## RhTi₆N₄ in Cmcm
ML-r2SCAN results
shear modulus: 133 GPa

## ZnVAsO6 in P-31c, interstitial V, in the growth that favours it most
ML-r2SCAN with HSE06 band edges results
remark: further charges may be stable
defect formation enthalpy with the Fermi energy at midgap: -0.78 eV

## Pbcn W₂C(111)/P4₃2₁2 SiO₂(101) stack, coincidence cell 2
ML-r2SCAN+rVV10 with HSE06 band edges results
remark: this method failed a lab check
electron barrier height: 3.00 eV

## film of Hf₃Pb on amorphous SiO₂
ML-r2SCAN results
remark: a learned potential made the glass; this method failed a lab check
effective workfunction Φ_eff: 4.04 eV

## glassy Hf₀.₆₅B₀.₃₅O₁.₈₂₅
ML-r2SCAN+rVV10 results
remark: a learned potential made the glass
modulus of elasticity: 119 GPa

## AgWO(PO4) in Pnma
ML-r2SCAN+rVV10 results
ΔH_f: -1.91 eV per atom

## (123̄2)-oriented ScCu₇In₆O₁₄ surface in R3̄
ML-r2SCAN results
valence band maximum below the vacuum level: 4.93 eV

## CsCaF3 in Pnma
ML-G0W0 with spin-orbit coupling results
predicted energy band gap: 10.92 eV

## (001)-oriented LuAgHgTeS₅ surface in I4₁/amd, from the bulk band edges
ML-HSE06 results
valence band maximum below the vacuum level: 5.67 eV

## Be(0001) on MoO2(010) (tugarinovite structure)
ML-r2SCAN+rVV10 results
remark: this method failed a lab check
ideal work of separation: 2.02 J/m²

## Rb₃AuGe₄ in Pmmn, Sb_Ge center
ML-HSE06 results
remark: further charges may be stable
(+/0) defect level above the top of the valence band: 1.11 eV

## Be₃Al₄O₉ in P1̄
ML-r2SCAN, quasi-harmonic to first order results
r²SCAN orientation-averaged coefficient of linear thermal expansion at 300 K: 5.4 ppm/°C

## amorphous Sn55Al45 oxide
ML-r2SCAN+rVV10 results
remark: a learned potential made the glass
modulus of elasticity: 149 GPa

## BaTiN2 in P4/nmm
ML-r2SCAN results
static dielectric constant ε_0: 29.4

## F-43m InSb(110) on Immm Na2PtO2(001)
ML-r2SCAN+rVV10 with HSE06 band edges results
valence band offset of the film with respect to the substrate: 0.51 eV

## Zr₆Co₂Rh in Immm
ML-r2SCAN results
remark: without LO-TO splitting
highest optical phonon frequency at Γ: 246 cm⁻¹

## Ba2TbSbO6 in I4/m
ML-r2SCAN results
static dielectric constant ε_0: 20.8

## NaInSb₃As in Pnma
ML-r2SCAN results
directionally averaged lattice thermal conductivity κ_l at 300 K for a monoisotopic composition (Peierls–Boltzmann equation, r2SCAN): 0.89 W/mK

## CuZn(110)/matlockite-structured LaOBr(001)
ML-r2SCAN+rVV10 with HSE06 band edges results
electron barrier height: 1.93 eV

## C₅H₈ClN₃ in C2/m
ML-r2SCAN+rVV10 results
hole eff. mass: 5.7 m₀

## NbCrTlGe in F4̄3m
ML-r2SCAN, quasi-harmonic to first order results
r²SCAN orientation-averaged coefficient of linear thermal expansion at 300 K: 16.1 ppm/°C

## Na₂MgAl₂Cu₂O₁₀ in C2/m
ML-r2SCAN results
ε_∞: 4.53

## (201̄)-oriented SrSc₂Ag₆Ge₄O₁₅ surface in C2/m
ML-r2SCAN results
E_surf: 0.82 J/m²

## glassy Zr₀.₄₆Hf₀.₃₉Si₀.₁₅O₂
ML-r2SCAN results
remark: a learned potential made the glass
zero-frequency dielectric constant: 18.2